Machine-learning estimates, not calculations

Crystal & Theory & Work of separation [J m-2] \\
\hline
TcP$_3$(100) [Pnma]/6H silicon carbide (10$\bar{1}$0) & estimated r2SCAN+rVV10 & 3.8 \\
Im-3m W(111) on I4/mmm NbGa3(001) & estimated r2SCAN+rVV10 & 4.1 \\